Surrogate-model predictions for materials that may not exist (not simulated directly).

| compound | symmetry | functional | remark | result |
|---|---|---|---|---|
| LaTh7Sn7P(01-12) surface | P-3 | ML-r2SCAN | - | WF 3.79 eV |
| a-Ge53Te24Se14S9 (at.%) | - | ML-r2SCAN | a learned potential made the glass | DC dielectric constant 26.0 |
| LiMg2AlO4 | Pmc2_1 | ML-HSE06 | - | high-frequency dielectric constant 2.75 |
| Sr3CaTl2P2N8 | P3m1 | ML-r2SCAN | - | heat of formation -0.75 eV/atom |
| (H3O)CdCl2F | P-3m1 | ML-r2SCAN+rVV10 | - | predicted band gap 3.95 eV |
| Ga2ZrO5 | Pnma | ML-r2SCAN | - | predicted band gap 3.46 eV |
| C8H8Cl2CoN4S2 | C2/c | ML-r2SCAN+rVV10 | - | valence-band hole effective mass 14.2 mₑ |
| SmCu3Ni4P5Pb3 | P4/mmm | ML-HSE06 | 4f levels left out | predicted band gap 0.00 eV |